Surrogate-model predictions for real and hypothetical materials:

Sc4InSi2Pd9 [R-3m, #166]
functional: ML-DFT (r2SCAN)
bulk modulus B0: 143 GPa

BaMn4Al2Zn2Co5 [P-3m1, #164]
functional: ML-DFT (r2SCAN)
electron-phonon resistivity at 300 K: 48 micro-ohm cm

Au in Cu at 500 K
functional: ML-DFT (r2SCAN)
free energy of grain boundary segregation: -0.33 eV

LaPd4Al [Cmmm, #65]
functional: ML-DFT (r2SCAN)
modulus of rigidity: 48.3 GPa

HfV4O6 [Pnma, #62]
functional: ML-hybrid DFT (HSE06)
static dielectric constant ε0: 12.4

P4/mbm YB4(100) on F-43m GaAs(110)
functional: ML-r2SCAN+rVV10 with HSE06 band edges
remark: this method failed a lab check
Ec − EF at the interface: 0.66 eV

Ba6NiHf5O18 [R-3m, #166]
functional: ML-hybrid DFT (HSE06)
predicted energy gap: 3.03 eV

In3Mo2WN9 [P1]
functional: ML-DFT (r2SCAN)
predicted energy gap: 1.50 eV